Machine-learning estimates, not calculations

We ran estimated r2SCAN+rVV10 on Pm-3m YMg(110) on Cmc2$_{1}$ Bi$_{2}$GeO$_{5}$(100) (remark: this method failed a lab check: work of separation) and found that its interfacial work of separation is 3.88 J m-2.
When P-3m1 Ta$_{2}$C(01-11) on Fm-3m InTe(100) is calculated with estimated r2SCAN+rVV10, the interfacial work of separation is 1.87 J m-2.
When P4$_{2}$/mnm TaO$_{2}$(100) on I4/mmm TiGa$_{3}$(001) is calculated with estimated r2SCAN+rVV10, the interfacial work of separation is 1.8 J m-2.
When Fm-3m LaBi(100) on I4/mmm Ca$_{4}$Sb$_{2}$O(001) is calculated with estimated r2SCAN+rVV10 (remark: this method failed a lab check: work of separation), the interfacial work of separation is 1.09 J m-2.
We ran estimated r2SCAN+rVV10 on I4/mcm Nb$_{5}$Ge$_{3}$(110) on Cmcm MgTi$_{2}$O$_{5}$(001) (remark: this method failed a lab check: work of separation) and found that its interfacial work of separation is 1.96 J m-2.
We ran estimated r2SCAN+rVV10 on P6$_{3}$/mcm Y$_{5}$Si$_{3}$(0001) on R-3m Sb$_{2}$Te$_{3}$(0001) (remark: this method failed a lab check: work of separation) and found that its interfacial work of separation is 2.18 J m-2.
We ran estimated r2SCAN+rVV10 on P-3m1 ZrS$_{2}$(0001) on I4/m CsAgO(110) and found that its interfacial work of separation is 0.4 J m-2.
When Pnma MgB4(100) on P63mc CdSe(10-10) is calculated with estimated r2SCAN+rVV10, the interfacial work of separation is 0.96 J m-2.
When P4/nmm AgLaOS(102) on Fm-3m LiF(100) is calculated with estimated r2SCAN+rVV10, the interfacial work of separation is 0.51 J m-2.
When Fm-3m ScAs(100) on Pna2$_{1}$ MgGeN$_{2}$(100) is calculated with estimated r2SCAN+rVV10 (remark: this method failed a lab check: work of separation), the interfacial work of separation is 1.38 J m-2.
When P63/mmc Re(10-11) on P4/mmm TiAlN2(001) [rock salt (100)] is calculated with estimated r2SCAN+rVV10, the interfacial work of separation is 3.76 J m-2.
When P63/mmc Ru(0001) on Pm-3m ThRh3(111) is calculated with estimated r2SCAN+rVV10, the interfacial work of separation is 4.31 J m-2.
We ran estimated r2SCAN+rVV10 on Pm-3m MgPd(100) on Pnma Sb$_{2}$S$_{3}$(100) (remark: this method failed a lab check: work of separation) and found that its interfacial work of separation is 1.51 J m-2.
When Fddd TiSi2(001) on P4/mmm CuAu(110) is calculated with estimated r2SCAN+rVV10, the interfacial work of separation is 2.83 J m-2.
We ran estimated r2SCAN+rVV10 on Fm-3m Pb(111) on Fm-3m LaMg$_{3}$(110) and found that its interfacial work of separation is 1.49 J m-2.
When Al3Sc(111) on TaN(110) (rock salt structure) is calculated with estimated r2SCAN+rVV10 (remark: this method has passed no lab check, and failed one on pairs that react), the interfacial work of separation is 3.29 J m-2.
We ran estimated r2SCAN+rVV10 on P4/mmm PdHg(101) on Cmc2$_{1}$ Rb$_{2}$Se$_{3}$(110) (remark: this method failed a lab check: work of separation) and found that its interfacial work of separation is 0.63 J m-2.
When Fm-3m NdTe(100) on P-62m TaN(11-20) is calculated with estimated r2SCAN+rVV10, the interfacial work of separation is 1.73 J m-2.
When the ZrSi(111) (FeB structure)–CuPd(110) interface is calculated with estimated r2SCAN+rVV10 (remark: this method has passed no lab check, and failed one on pairs that react), the interfacial work of separation is 3.45 J m-2.
We ran estimated r2SCAN+rVV10 on I-43m Pd$_{16}$S$_{7}$(110) on Pnma Ru$_{2}$Si(010) and found that its interfacial work of separation is 3.22 J m-2.
When F-43m VFeSb(100) on P-1 Nb$_{2}$Se$_{9}$(001) is calculated with estimated r2SCAN+rVV10, the interfacial work of separation is 2.03 J m-2.
When R-3m CuRhO$_{2}$(10-11) on Pm-3m CsAu(100) is calculated with estimated r2SCAN+rVV10, the interfacial work of separation is 1.39 J m-2.
When Im-3m Nb(111) on Pm-3m TiIr$_{3}$(110) is calculated with estimated r2SCAN+rVV10, the interfacial work of separation is 6.29 J m-2.